# Learned estimates of DFT results

ML-r²SCAN+rVV10 run on Ca(CH₃)₂Br₂ (space group P2₁) finished: density of states effective mass for electrons = 1.0 m_0